In place of calculations or measurements, all entries below give a machine-learned model's estimate of what the named method would yield. Some random noise has been added.

ML-estimated r2SCAN puts the minimum segregation energy (interface minus semiconductor interior, at the most favourable site) for the Ga_Si substitutional defect at the interface of Zr2Ni on SiGe(001) (remark: an idealized interface) at -0.9 eV.
In this work, the best-site segregation energy for interstitial Fe at the plane of contact between LaGe and Si(111) (remark: an idealized interface) at the ML-estimated r2SCAN level is -1.6 eV.
Property: bulk-to-interface transfer energy (dopant energy at the best interface site minus that in the semiconductor); system: the S_Si substitutional defect in the interfacial region of Hf2Cu/Si(110) (remark: an idealized interface); ML-estimated r2SCAN value: -3.1 eV.
The ML-estimated r2SCAN data give the bulk-to-interface segregation energy for Na at an interstitial site at the interface that Si(001) forms with amorphous SiO1.22N0.52 (remark: an idealized interface; a learned potential made the glass) as -3.2 eV.
According to ML-estimated r2SCAN, the segregation energy (final minus initial energy as the dopant leaves the semiconductor interior for the best interface site) for the Al (fcc)/Ge(111) interface with a single Ru interstitial (remark: an idealized interface) equals -3.4 eV.
The short answer is that the ML-estimated r2SCAN segregation energy (minimum dopant energy over interface sites minus its energy within the semiconductor) for Ge occupying one Si site where Y5Ge3 meets Si(001) (remark: an idealized interface) is -0.5 eV.
For Cl at an interstitial site sitting between the Pt2Si film and the Si(111) surface (remark: an idealized interface), the minimum segregation energy (interface minus semiconductor interior, at the most favourable site) at the ML-estimated r2SCAN level of theory is -0.7 eV.
